Estimates for ideal, clean interfaces

monoclinic Ta₂Te₃(201̄) deposited on orthorhombic Zr₃AlN(021) by ML-estimated r2SCAN+rVV10 -> ideal work of separation (W_sep) 1.6 J/m^2
hexagonal Ti₂GaC(0001) deposited on orthorhombic AlGaN₂(110) [wurtzite (10-10)] by ML-estimated r2SCAN+rVV10 (remark: this method failed a lab check: work of separation) -> ideal work of separation (W_sep) 3.9 J/m^2
hexagonal Ta₃AlC₂(0001) deposited on orthorhombic Ag₂BaSnS₄(010) by ML-estimated r2SCAN+rVV10 (remark: this method failed a lab check: work of separation) -> ideal work of separation (W_sep) 2.7 J/m^2
cubic CsPbCl₃(110) deposited on cubic BaO(100) by ML-estimated r2SCAN+rVV10 -> ideal work of separation (W_sep) 0.4 J/m^2
NiAl(110) on BaF2(111) (fluorite structure) by ML-estimated r2SCAN+rVV10 (remark: this method failed a lab check: a work of adhesion's change between two substrates) -> separation work 0.7 J/m^2
rhombohedral Ti₅Al₂C₃(0001) deposited on orthorhombic FeAl₆(001) by ML-estimated r2SCAN+rVV10 -> ideal work of separation (W_sep) 3.6 J/m^2
bcc K(111) deposited on cubic SrCl₂(111) by ML-estimated r2SCAN+rVV10 (remark: this method failed a lab check: work of separation) -> ideal work of separation (W_sep) 0.2 J/m^2
defect chalcopyrite ZnIn₂Se₄(100) deposited on spinel ZnCr₂O₄(100) by ML-estimated r2SCAN+rVV10 -> ideal work of separation (W_sep) 1.3 J/m^2
M'-GdTaO₄(111̄) deposited on cubic KCl(110) by ML-estimated r2SCAN+rVV10 -> ideal work of separation (W_sep) 0.5 J/m^2
tetragonal CuAl₂(110) deposited on monoclinic V₂O₅(001) by ML-estimated r2SCAN+rVV10 (remark: this method failed a lab check: work of separation) -> ideal work of separation (W_sep) 2.6 J/m^2
tetragonal HfH₂(101) deposited on tetragonal Ta₅Si₃(110) by ML-estimated r2SCAN+rVV10 -> ideal work of separation (W_sep) 3.1 J/m^2
Fm-3m Pd(100) on Cmcm ScGe2(021) by ML-estimated r2SCAN+rVV10 -> ideal work of separation (W_sep) 3.8 J/m^2
orthorhombic SrCaGe(001) deposited on ε-ZnO₂H₂(010) by ML-estimated r2SCAN+rVV10 -> ideal work of separation (W_sep) 1.9 J/m^2
fcc Pt(111) deposited on orthorhombic Ta₃S₂(010) by ML-estimated r2SCAN+rVV10 -> ideal work of separation (W_sep) 1.5 J/m^2
orthorhombic Nb₂B₃(111) deposited on hexagonal C(0001) by ML-estimated r2SCAN+rVV10 -> ideal work of separation (W_sep) 0.6 J/m^2
fcc Pt(100) deposited on tetragonal Bi₂O₂Se(112) by ML-estimated r2SCAN+rVV10 (remark: this method failed a lab check: work of separation) -> ideal work of separation (W_sep) 2 J/m^2
tetragonal TiGa₃(001) deposited on cubic AlP(110) by ML-estimated r2SCAN+rVV10 (remark: this method failed a lab check: work of separation) -> ideal work of separation (W_sep) 1.8 J/m^2
film of K(110) on baddeleyite-structured ZrO₂(111) by ML-estimated r2SCAN+rVV10 (remark: this method failed a lab check: a work of adhesion's change between two substrates) -> separation work 0.6 J/m^2
cubic LuPd(110) deposited on zircon-type HfSiO₄(110) by ML-estimated r2SCAN+rVV10 (remark: this method failed a lab check: work of separation) -> ideal work of separation (W_sep) 1.8 J/m^2
monoclinic ZrTe₃(001) deposited on tetragonal CdSiAs₂(101) by ML-estimated r2SCAN+rVV10 (remark: this method failed a lab check: work of separation) -> ideal work of separation (W_sep) 0.3 J/m^2
A15 Nb₃Te(111) deposited on δ-NbN(100) by ML-estimated r2SCAN+rVV10 -> ideal work of separation (W_sep) 2.7 J/m^2
cubic Sc₃InN(111) deposited on AuCu3-type TmIn₃(111) by ML-estimated r2SCAN+rVV10 -> ideal work of separation (W_sep) 2.6 J/m^2
hexagonal NiAs(101̄1) deposited on orthorhombic PtSi(011) by ML-estimated r2SCAN+rVV10 -> ideal work of separation (W_sep) 2.4 J/m^2
tetragonal Ba₃SiO₅(112) deposited on monoclinic HfSe₃(101̄) by ML-estimated r2SCAN+rVV10 -> ideal work of separation (W_sep) 0.5 J/m^2
MAX-phase Ti₂GaN(0001) deposited on tetragonal MgSiAs₂(100) by ML-estimated r2SCAN+rVV10 (remark: this method failed a lab check: work of separation) -> ideal work of separation (W_sep) 3.5 J/m^2
Cu(001) on Ca-ended CaTiO3(010) (orthorhombic perovskite structure) by ML-estimated r2SCAN+rVV10 (remark: this method failed a lab check: a work of adhesion's change between two substrates) -> separation work 0.9 J/m^2
fcc Au(110) deposited on cubic ScAl₃(110) by ML-estimated r2SCAN+rVV10 -> ideal work of separation (W_sep) 3.9 J/m^2
fcc Ag(110) deposited on orthorhombic Ru₅Si₃(110) by ML-estimated r2SCAN+rVV10 -> ideal work of separation (W_sep) 3 J/m^2
δ-Ni₂Si(100) deposited on monoclinic NbTe₂(101̄) by ML-estimated r2SCAN+rVV10 -> ideal work of separation (W_sep) 1.7 J/m^2
monoclinic Ti₈Se₃(001) deposited on L10 NbIr(101) by ML-estimated r2SCAN+rVV10 -> ideal work of separation (W_sep) 3.6 J/m^2
I4/mmm In(001) on I4/mmm Bi2O2Se(103) by ML-estimated r2SCAN+rVV10 (remark: this method failed a lab check: work of separation) -> ideal work of separation (W_sep) 0.7 J/m^2
fcc Pd(110) deposited on cubic K₂PdCl₆(110) by ML-estimated r2SCAN+rVV10 (remark: this method failed a lab check: work of separation) -> ideal work of separation (W_sep) 1.5 J/m^2